ML-r²SCAN+rVV10 predicts that HoNiSb (100) [F-43m] covered by Sr₂Nb₂O₇ (010) [Cmc2₁] (remark: this method failed a lab check) has a work per unit area to separate the interface into two free surfaces of 1.13 J/m2.
ML-r²SCAN on a learned potential's paths gives F vacancy diffusion in RhMgF₆ (R-3) (ion charge: -1, path: the easiest) an activation energy for migration of 0.66 eV.
ML-HSE06 predicts that the (312) face of Bi₂O₃ (C2/m) (from the bulk band edges) has an ionization potential of 5.57 eV.
ML-r²SCAN+rVV10 predicts that C18H18N4O6 (P1) has an electron effective mass of 6.8 m_0.
ML-r²SCAN predicts that ZrTeO₅ (P2₁/c) has an αV/3 at 300 K of 4.3 10⁻⁶/K.
ML-r²SCAN gives Mn₃Hf (I4mm) a B0 of 82 GPa.
ML-r²SCAN gives the Ni–Fe antisite pair in Ni₃Fe (P4₂/mnm) (charge: 0) a close anti-site pair energy of 0.17 eV.
ML-r²SCAN+rVV10 with HSE06 band edges predicts that Pb (100) [Fm-3m] on top of AsTe₂ (100) [P2₁] (remark: this method failed a lab check) has a barrier height ΦBn of 0.36 eV.
ML-r²SCAN on a learned potential's paths predicts that Sr vacancy diffusion in NbInSr₂O₆ (Fm-3m) (ion charge: 2, path: the easiest) has an activation energy for migration of 2.99 eV.
ML-r²SCAN+rVV10 gives Tl(0001) on NiSi(111) (MnP structure) (remark: this method failed a lab check) a reversible work per unit area to separate the interface into two free surfaces of 1.47 J/m2.
ML-r²SCAN predicts that a VRh/diamond (001) Schottky contact has an areal energy density of the interface of 3.58 J/m2.
ML-r²SCAN+rVV10 with HSE06 band edges predicts that P42/mnm MoO2(100) on F-43m InSb(110) (remark: this method failed a lab check) has a barrier height ΦBn of 0.07 eV.
ML-r²SCAN predicts that the (110) face of BaCs₆Cl₈ (Fm-3m) has a surface energy per unit area of 0.16 J/m2.
ML-r²SCAN with HSE06's shift predicts that amorphous Ta₀.₆₇Hf₀.₂₅Al₀.₀₈Ox (remark: a learned potential made the glass; this method failed a lab check) has an estimated optical band gap Eg from the Tauc plot of 4.77 eV.
an ML model of a learned potential gives amorphous Si₀.₄₅Al₀.₄₄Sc₀.₁₁Ox a mass density of 2.61 g cm⁻³.
ML-HSE06 predicts that the (10-11) face of Li₃NaSe₂O₈ (P-3m1) (from the bulk band edges) has an ionization potential of 7.99 eV.
ML-r²SCAN with HSE06's shift predicts that amorphous gallium oxynitride (GaO₁.₃₂₇N₀.₁₁₅) (remark: a learned potential made the glass; this method failed a lab check) has an estimated optical band gap Eg from the Tauc plot of 3.19 eV.
ML-r²SCAN+rVV10 with HSE06 band edges gives Imm2 Cu2SnTe3(010) on P42/mnm Bi2MgO6(100) (remark: this method failed a lab check) a barrier height ΦBn of -0.78 eV.
ML-r²SCAN on a learned potential's paths predicts that Al hopping between interstitial positions in RuAlLa₃BaO₁₁ (C2/m) (ion charge: 2, path: the easiest) has an activation energy for migration of 1.01 eV.
ML-r²SCAN gives Sc₄BBr₂Cl₃ (C2/m) a B0 of 28.9 GPa.
ML-r²SCAN predicts that the (112) face of In₂PdO₄ (P2₁) (from the bulk band edges) has an ionization potential of 5.57 eV.
ML-r²SCAN with HSE06 band edges gives a VNi₂/GaN (000-1) Schottky contact (remark: this method failed a lab check) a barrier height ΦBn of 0.77 eV.
ML-r²SCAN gives AgRuCa₂N (P-3m1) an estimated Eg of 0.00 eV.
ML-RPBE predicts that the (111) surface of ScPtBi (F-43m) has a carbon adsorption energy calculated with the RPBE functional of 3.32 eV.
ML-HSE06 gives PdNiSe₂ (P-4m2) an estimated Eg of 0.10 eV.
ML-HSE06 gives Sc₃BiTe₂ (Immm) an estimated Eg of 0.00 eV.
ML-HSE06 + SOC predicts that Si0.84375Ge0.15625/Si0.15625Ge0.84375 on Si0.6875Ge0.3125(001) (remark: this method failed a lab check) has a conduction-band offset (Si₀.₁₅₆₂₅Ge₀.₈₄₃₇₅ minus Si₀.₈₄₃₇₅Ge₀.₁₅₆₂₅) of 0.39 eV.
ML-r²SCAN gives the (11-21) face of Pb₂Sc (P6₂22) an Ead of O using r²SCAN of -2.15 eV.
ML-r²SCAN predicts that a dilute Ag solute in Nb (Pm-3n) has a solution enthalpy referenced to the pure solute element of 0.45 eV.
ML-r²SCAN with HSE06 band edges gives a Hf_Nb center in MoNb₂O₈ (Cmcm) (defect formation energy minimized over growth conditions) (remark: further charges may be stable) a defect formation energy E^f for a mid-gap Fermi level of 0.64 eV.
ML-r²SCAN with HSE06 band edges gives a V_Tl center in Ni₂Tl₂TeO₆ (C2/m) (defect formation energy minimized over growth conditions) (remark: further charges may be stable) a defect formation energy E^f for a mid-gap Fermi level of 0.32 eV.
ML-r²SCAN predicts that Zr₃S (I-43m) has a rigidity modulus of 54 GPa.